Values estimated by a neural network (not simulated directly)

With an ML model of a dielectric-dependent hybrid+SOC, we obtain for the interface of Ba0.5Sr0.5Hf0.5Ti0.5O3 with AgTaxNb1−xO3 (x = 0.5), coherently strained to (001)-oriented KSbO3 (remark: this method failed a lab check) a conduction band offset (second layer relative to the first layer) of -0.98 eV.
Calculations on the interface of β-AlGaO3 with β-(AlxGa1−x)2O3 (x = 0.75), coherently strained to (010)-oriented β-Ga2O3 with an ML model of a dielectric-dependent hybrid+SOC (remark: this method failed a lab check) yield a conduction band offset (second layer relative to the first layer) of 0.38 eV.
Calculations on the interface of KNbO3 with PbZrO3, coherently strained to (001)-oriented KTa0.25Sb0.75O3 with an ML model of a dielectric-dependent hybrid+SOC (remark: this method failed a lab check) yield a conduction band offset (second layer relative to the first layer) of 1.10 eV.
Calculations on the interface of SrxPb1−xZrO3 (x = 0.5) with SrxPb1−xSnO3 (x = 0.5), coherently strained to (001)-oriented KNb0.75Sb0.25O3 with an ML model of a dielectric-dependent hybrid+SOC (remark: this method failed a lab check) yield a conduction band offset (second layer relative to the first layer) of -1.25 eV.
Calculations on the interface of NaNbO3 with LaInxLu1−xO3 (x = 0.5), coherently strained to (001)-oriented AgTaO3 with an ML model of a dielectric-dependent hybrid+SOC (remark: this method failed a lab check) yield a conduction band offset (second layer relative to the first layer) of 3.18 eV.
Calculations on the interface of β-Ga2O3 with β-AlInxGa1−xO3 (x = 0.25), coherently strained to (001)-oriented β-Al0.75Ga1.25O3 with an ML model of a dielectric-dependent hybrid+SOC (remark: this method failed a lab check) yield a conduction band offset (second layer relative to the first layer) of 0.52 eV.
With an ML model of a dielectric-dependent hybrid+SOC, we obtain for the interface of BiInO3 with KTaxNb1−xO3 (x = 0.5), coherently strained to (001)-oriented KTa0.5Nb0.5O3 (remark: this method failed a lab check) a conduction band offset (second layer relative to the first layer) of -0.99 eV.
Calculations on the interface of PbHfO3 with SrxPb1−xSnO3 (x = 0.5), coherently strained to (001)-oriented Sr0.5Pb0.5SnO3 with an ML model of a dielectric-dependent hybrid+SOC (remark: this method failed a lab check) yield a conduction band offset (second layer relative to the first layer) of -0.54 eV.
With an ML model of a dielectric-dependent hybrid+SOC, we obtain for the interface of NaTaxSb1−xO3 (x = 0.75) with SrSnO3, coherently strained to (001)-oriented PbGeO3 (remark: this method failed a lab check) a conduction band offset (second layer relative to the first layer) of -0.20 eV.
With an ML model of a dielectric-dependent hybrid+SOC, we obtain for the interface of β-Al0.25In0.5Ga1.25O3 with β-AlInxGa1−xO3 (x = 0.25), coherently strained to (001)-oriented β-Al1.5In0.5O3 (remark: this method failed a lab check) a conduction band offset (second layer relative to the first layer) of 0.73 eV.
Calculations on the interface of BaxSr1−xTiO3 (x = 0.5) with NaTaO3, coherently strained to (001)-oriented SrTiO3 with an ML model of a dielectric-dependent hybrid+SOC (remark: this method failed a lab check) yield a conduction band offset (second layer relative to the first layer) of 0.45 eV.
With an ML model of a dielectric-dependent hybrid+SOC, we obtain for CaZr0.75Sn0.25O3/PbTiO3 on SrTiO3(001) (remark: this method failed a lab check) a conduction band offset (second layer relative to the first layer) of -2.54 eV.
With an ML model of a dielectric-dependent hybrid+SOC, we obtain for the interface of NaTaO3 with SrTiO3, coherently strained to (001)-oriented SrHf0.5Sn0.5O3 (remark: this method failed a lab check) a conduction band offset (second layer relative to the first layer) of -0.31 eV.
With an ML model of a dielectric-dependent hybrid+SOC, we obtain for the interface of BaxPb1−xTiO3 (x = 0.5) with AgTaO3, coherently strained to (001)-oriented K0.5Ag0.5Ta0.25Sb0.75O3 (remark: this method failed a lab check) a conduction band offset (second layer relative to the first layer) of 0.39 eV.
With an ML model of a dielectric-dependent hybrid+SOC, we obtain for β-Al0.25In0.5Ga1.25O3/β-Al1.25Ga0.75O3 on β-AlIn0.25Ga0.75O3(010) (remark: this method failed a lab check) a conduction band offset (second layer relative to the first layer) of 1.65 eV.
With an ML model of a dielectric-dependent hybrid+SOC, we obtain for the interface of CaSnO3 with LaAlxSc1−xO3 (x = 0.25), coherently strained to (001)-oriented SrTiO3 (remark: this method failed a lab check) a conduction band offset (second layer relative to the first layer) of 2.02 eV.